# Values estimated by a neural network (not calculations)

Calculations on Mo on Rb's site in RbTaMoSe4 (Pmm2) with ML-r²SCAN+rVV10 with HSE06 band edges (remark: further charges may be stable) yield a (1+/0) thermodynamic transition level above the valence band edge of 0.59 eV.
With ML-DFT-r2SCAN, we obtain for the (150) SrGaN surface (Cmcm) a work function φ of 2.83 eV.